Output of a DFT surrogate for materials that may not exist.

CsRb3Zn3I10 (space group #64) by ML-r2SCAN => distance to the next conduction band 0.21 eV
SrMgSbI (space group #166) by ML-r2SCAN+rVV10 => distance to the next conduction band 0.35 eV
SrTiF6 (space group P42/mcm) by ML-r2SCAN => distance to the next conduction band 0.01 eV
C16H10N4 (space group P-1) by ML-r2SCAN+rVV10 => distance to the next conduction band 0.53 eV